Neither calculated nor measured, every value below is a machine-learned model's estimate of what the named method would find. Some random noise has been added.

The best-site segregation energy obtained with ML-r2SCAN for Te substituting for Si at the interface of Si(110) with an overlayer of NiP (relaxed from COD 1537574) (remark: an idealized interface) is -1.7 eV.
If ML-HSE06 is used for a single Hf atom replacing Ge and W at a site normally held by Ge in adjacent positions in the germanium lattice, the resulting defect binding energy (pair and separate parts all uncharged, positive means bound) is 1.26 eV.
The ML-r2SCAN functional places the impurity-modified work of separation for a film of Pd(111) on monoclinic tungsten trioxide-type WO3(010) with a sheet density of 3.6e14 F atoms per cm² at the interface (remark: not checked against measurements) at 1.0 J/m².
The table lists the ML-r2SCAN dopant segregation energy (best interface site relative to the semiconductor interior, negative if the interface is preferred) for an interface between Sb and SiGe(001) containing O at an interstitial site (remark: an idealized interface) as -0.6 eV.
For reference, the ML-r2SCAN dopant segregation energy (positive if the dopant prefers the semiconductor interior to every interface site) for one Se atom in place of a host Si atom at the plane of contact between Sr and Si(001) (remark: an idealized interface) is -2.5 eV.
The binding energy (separated minus paired, all defects neutral) that ML-HSE06 assigns to interstitial vanadium immediately neighbouring a single F atom replacing Se in WSe2 (P63/mmc) is 2.10 eV.
Applied to the Nb interstitial directly beside one As atom in place of a host C atom in 4H-SiC (remark: all defects neutral), ML-HSE06 gives the binding energy as about 0.58 eV.
For a pair of adjacent defects in germanium comprising an extra Ru atom between lattice sites and an interstitial Mn atom, we find the ML-HSE06 association energy (energy released on pairing, with all species neutral) to be about 1.29 eV.
